Output of a DFT surrogate for materials that may not exist.

| compound | space group | method | result |
|---|---|---|---|
| SrPr2MnS5 | I4/mcm | ML-r2SCAN meta-GGA | c-axis hole effective mass 1.88 mₑ |
| Bi4SiSbTe2 | P2/m | ML-r2SCAN meta-GGA | interband contribution to ε_2 at 0.75 eV 58 |
| RbSrI3 | Pnma | ML-r²SCAN+rVV10 | B/G 2.38 |
| Ni8Nb6O27F | P1 | ML-r2SCAN meta-GGA | C13 94 GPa |